Machine-learning estimates for known or invented materials (not simulated directly):

[ML-r2SCAN] Ce4Y2Mn3Si3Ru6 (3-2-12) (No. 148): work function = 3.23 eV